Fe$_{2}$Al$_{2}$Si$_{3}$ (C2/m) by ML-r2SCAN meta-GGA -> imaginary part of the dielectric constant due to interband transitions at 0.5 eV 26.1
Ti$_{3}$Ir$_{2}$GaC$_{4}$ (P6$_{3}$/mmc) by ML-r2SCAN meta-GGA -> V/N 11.2 Å^3/atom
Mn$_{4}$IrPt$_{2}$Ga (P4$_{3}$32) by ML-r2SCAN meta-GGA -> Poisson coefficient 0.305
Co3RhSb8 (P2/m) by ML-r2SCAN meta-GGA -> modulus of the electron spin polarization P(E$_{F}$) 2.0 %
Hf$_{2}$Nb$_{5}$Ni$_{3}$ (P2/m) by ML-r2SCAN meta-GGA -> maximum magnetic moment on an individual atom 0.315 Bohr magnetons
Cs$_{5}$AsS$_{4}$Cl$_{2}$ (Amm2) by ML-r2SCAN+rVV10 -> energy of cohesion 3.27 eV atom⁻¹
K3Pb2F7 (C2/m) by ML-r2SCAN with spin–orbit coupling -> SOC-induced spin-splitting parameter α (conduction band) 0.0000 eV Å
NaNpAlO$_{6}$ (P-1) by ML-r2SCAN+U -> volumetric mass density 5.47 g/cm3